Learned estimates of DFT results for known or invented materials (not simulated directly):

Calculations on Rb2Ta2CrSb2S10 (P1) with ML-r2SCAN+rVV10 yield a modulus of hydrostatic compression of 21 GPa.
With ML-r2SCAN+U, we obtain for BiCoTeO6 (P-31c) a modulus of hydrostatic compression of 153 GPa.
Calculations on Sc4TlCoS2O4 (C2/m) with ML-r2SCAN+U yield a modulus of hydrostatic compression of 66 GPa.
Calculations on Mg3In2Rh6 (P-1) with ML-DFT (r2SCAN) yield a modulus of hydrostatic compression of 144 GPa.
Calculations on DyRhGe2 (Immm) with ML-DFT (r2SCAN) yield a modulus of hydrostatic compression of 122 GPa.
Calculations on BaB4O6F2 (P21/c) with ML-DFT (r2SCAN) yield a modulus of hydrostatic compression of 36 GPa.
Calculations on Ca2MnIr4Ga3 (P-4m2) with ML-DFT (r2SCAN) yield a modulus of hydrostatic compression of 129 GPa.
Calculations on Ba2NdSbO6 (Fm-3m) with ML-DFT (r2SCAN) yield a modulus of hydrostatic compression of 139 GPa.
With ML-r2SCAN+rVV10, we obtain for Ca8La6PtN5 (P3m1) a modulus of hydrostatic compression of 35 GPa.
Calculations on Hf3V2Ga3 (P63/mcm) with ML-DFT (r2SCAN) yield a modulus of hydrostatic compression of 128 GPa.
Calculations on SrLa6CuPt (I-4m2) with ML-DFT (r2SCAN) yield a modulus of hydrostatic compression of 29 GPa.
Calculations on Ti4Rh7Sn6 (Im-3m) with ML-DFT (r2SCAN) yield a modulus of hydrostatic compression of 159 GPa.